Task: estimate the ML-r2SCAN result for Hg5O4Br2 in Ibam.
Answer: effective mass (holes) 1.57 m_e

Task: estimate the ML-r2SCAN+rVV10 result for Ba2GeS4 in P21/m (at 300 K).
Answer: lattice thermal conductivity κ_pure of isotopically pure material 1.01 W m⁻¹ K⁻¹

Task: estimate the ML-r2SCAN+rVV10 with HSE06 band edges result for the CoSi2(111)/LaOS(110) contact (remark: this method failed a lab check).
Answer: barrier height Φ_Bn 2.27 eV

Q: What does ML-r2SCAN give for the RhIn2(1 1 2) surface in I4/mcm?
A: The E_surf is 0.98 J/m2.

Task: estimate the ML-r2SCAN+U result for the Na2BiP2O7(1 0 0) surface in P-1 (from the bulk band edges).
Answer: ionization energy 5.82 eV

Task: estimate the ML-r2SCAN result for Ho on Pd's site in PdO2 in P21/c (remark: further charges may be stable; 4f levels left out).
Answer: (0/-) acceptor level above the valence band 0.24 eV

Q: What does ML-HSE06 + spin-orbit coupling give for the junction between In0.4375Al0.4375Ga0.125As and In0.875Ga0.125As0.8125P0.1875 grown on InP(001) (remark: this method failed a lab check)?
A: The valence-band offset (In0.4375Al0.4375Ga0.125As minus In0.875Ga0.125As0.8125P0.1875) is -0.23 eV.

Q: What does ML-HSE06 give for Sr2Cu2S3 in C2/m?
A: The formation energy is -1.39 eV/atom.

Task: estimate the ML-r2SCAN result for the amorphous ZrO2/NiMn interface (remark: a learned potential made the glass; this method failed a lab check).
Answer: effective metal work function 4.26 eV

Q: What does ML-r2SCAN give for AgCaIn in C2/m?
A: The ω_p is 4.41 eV.

Task: estimate the ML-r2SCAN result for Sr2Y5As14P3Pd7Rh24 in I-4m2.
Answer: room-temperature resistivity 78 uOhm cm

Q: What does an ML model of a learned potential give for Ge0.07Sb0.2Te0.54Se0.19 glass?
A: The dens. is 5.55 g/cm3.

Q: What does ML-RPBE give for the LaAuGa2(0 1 0) surface in Cmcm?
A: The energy of adsorption of COOH (GGA-RPBE) is -0.70 eV.

Q: What does ML-r2SCAN give for Na2LaYF8 in I-4m2 (at 300 K)?
A: The lattice thermal conductivity κ_pure of isotopically pure material is 2.07 W m⁻¹ K⁻¹.

Q: What does ML-r2SCAN give for the amorphous HfSiO4/Be3Mo interface (remark: a learned potential made the glass; this method failed a lab check)?
A: The effective metal work function is 4.00 eV.

Q: What does ML-r2SCAN give for the amorphous ZrO2/LuMo interface (remark: a learned potential made the glass; this method failed a lab check)?
A: The effective metal work function is 3.59 eV.

Q: What does ML-QSGW give for BiGeTe3 in P-31m?
A: The predicted bandgap energy is 0.90 eV.

Task: estimate the ML-HSE06 + spin-orbit coupling result for the junction between AlP and GaSb0.8125As0.1875 grown on InP(001) (remark: this method failed a lab check).
Answer: valence-band offset (AlP minus GaAs0.1875Sb0.8125) -1.34 eV

Q: What does ML-r2SCAN give for the (0001) surface of CaSiO3 in R-3 (from the bulk band edges)?
A: The ionization energy is 3.58 eV.

Task: estimate the ML-r2SCAN with hybrid band edges result for amorphous TiO2 on top of Ga2AsSb (remark: a learned potential made the glass; this method failed a lab check).
Answer: conduction band offset (TiO2 minus Ga2AsSb) 0.97 eV

Task: estimate the ML-r2SCAN+U result for CuMn2(SeO4)3 in P-1 (remark: without LO-TO splitting).
Answer: top zone-centre optical mode 915 1/cm

Q: What does ML-r2SCAN give for IrAl on amorphous Al2O3 with 7 O/nm² between them (remark: a learned potential made the glass; this method failed a lab check)?
A: The effective metal work function is 4.86 eV.

Task: estimate the ML-HSE06 + spin-orbit coupling result for the junction between Ge0.65625Si0.34375 and Si0.46875Ge0.40625Sn0.125 grown on Si0.25Ge0.75(110) (remark: this method failed a lab check).
Answer: valence-band offset (Si0.34375Ge0.65625 minus Si0.46875Ge0.40625Sn0.125) -0.15 eV

Q: What does ML-HSE06 + spin-orbit coupling give for the junction between Ga0.5In0.5As and ZnS0.25Se0.0625Te0.6875 grown on GaSb(001) (remark: this method failed a lab check)?
A: The conduction-band offset (ZnS0.25Se0.0625Te0.6875 minus In0.5Ga0.5As) is 1.00 eV.